Surrogate-model predictions

surrogate r²SCAN+rVV10 predicts that NaInS2(10-11) [R-3m] covered by Ir(110) [Fm-3m] (remark: this method failed a lab check: work of separation) has a work per unit area to separate the interface into two free surfaces of 1.78 J/m^2.
surrogate r²SCAN+rVV10 predicts that ThSe2(100) [Pnma] covered by ZrB2(10-11) [P6/mmm] (remark: this method failed a lab check: work of separation) has a work per unit area to separate the interface into two free surfaces of 1.17 J/m^2.